Every entry in this file is a machine-learned estimate of what the listed functional would return, not a calculated or measured result. Some random noise has been added.

The predicted neutral-state binding energy for the 1NN complex of Pd occupying one Si site with one P atom in place of a host N atom in β-Si3N4, using estimated HSE06, is 2.88 eV.
Entry for the Au_i defect immediately neighbouring an extra Pt atom between lattice sites in TiO2 (I41/amd) (remark: all defects neutral): estimated HSE06 binding energy = 1.8 eV.
Note that the estimated HSE06 neutral-pair binding energy (positive when the pair is more stable than its separate neutral parts) for the Sn_Hf substitutional defect immediately neighbouring Mg substituting for Hf in polar orthorhombic HfO2 is 0.6 eV.
With estimated HSE06, the binding energy (neutral pair relative to its separate neutral parts, positive if bound) for the Re-on-Sn substitution and substitutional Zr on the Sn site on neighbouring sites in rutile SnO2 is about 0.49 eV.
Q: What is the estimated HSE06 neutral complex binding energy for Pd occupying one Sn site next to an extra W atom between lattice sites in SnO? A: 1.59 eV.
The entry for substitutional Cr on the Mo site paired with the Mn_Mo substitutional defect at nearest-neighbour distance in monolayer MoSe2 records the estimated HSE06 binding energy (separated minus paired, all defects neutral) as 0.75 eV.
Estimated neutral complex binding energy for the Ru interstitial and an extra Cl atom between lattice sites on neighbouring sites in Sc2O3 (Ia-3) (estimated HSE06): 4.4 eV.
The estimated HSE06 result for the defect-pair binding energy (all species neutral, positive for attraction) of a single Nb atom replacing Ti next to Cr on the Ti sublattice in rutile TiO2 is 2.5 eV.
In this work, the pair binding energy for a single Y vacancy next to a single N atom replacing O in bixbyite Y2O3 (remark: all defects neutral) at the estimated HSE06 level is 1.28 eV.
Estimated HSE06 predicts the complex binding energy (sum of the two neutral formation energies minus that of the neutral pair) for a complex of one B atom in an interstitial position and the Mn_Zr substitutional defect at nearest-neighbour separation in monoclinic ZrO2 to be 5.0 eV.
Here the neutral complex binding energy for the Cr-on-Hf substitution with an interstitial S atom as its nearest neighbour in monoclinic HfO2 is given by estimated HSE06 as about 2.3 eV.
Using estimated HSE06, we find that the pairing energy (isolated neutral defects minus neutral pair, positive if bound) for the Sb-on-O substitution paired with an extra N atom between lattice sites at nearest-neighbour distance in ZrO2 is 3.0 eV.
For the Li_Al substitutional defect next to one O atom in place of a host N atom in AlN, the complex binding energy (sum of the two neutral formation energies minus that of the neutral pair) expected from estimated HSE06 is 5.3 eV.
